glassy Si0.43K0.32Ca0.25O1.27 by ML-r2SCAN+rVV10 (remark: a learned potential made the glass) -> modulus of elasticity in tension 48.2 GPa